| formula | space group | functional | hole eff. mass (c direction) [mₑ] |
|---|---|---|---|
| CaY$_2$O$_4$ | Pnma | ML-DFT-r2SCAN | 3.1 |
| C$_7$H$_9$Cl$_2$GaN | C2/m | ML-r²SCAN+rVV10 | 3.1 |
| Ba2SrTi3Ga6O18 | R3 | ML-r²SCAN+U | 7.3 |
| Cd2GeSiP4 | I-4 | ML-DFT-r2SCAN | 0.35 |
| Sc$_4$FeCuNi$_3$O$_{12}$ | P2/m | ML-r²SCAN+U | 2.39 |
| PaHPo$_2$ | R3m | ML-r²SCAN+rVV10 | 1.98 |
| Ba$_{17}$Nb$_2$SeO$_{21}$ | R-3m | ML-DFT-r2SCAN | 3.2 |
| SrMgF4 | Cmc21 | ML-DFT-r2SCAN | 11.6 |